At the ML-DFT-r2SCAN level, Y3Co8Ga (space group R3m) shows an estimated band gap E_g of 0.00 eV.
At the ML-DFT-r2SCAN level, YSbPo (space group Immm) shows an elastic shear modulus of 33.0 GPa.
At the ML-r²SCAN+rVV10 level, CaCd2S3(011) surface (space group Imm2) shows a VBM depth below vacuum of 6.06 eV.
At the ML-DFT-r2SCAN level, Si0.54La0.42Y0.04Ox glass (remark: a learned potential made the glass) shows an E_form of -3.34 eV atom⁻¹.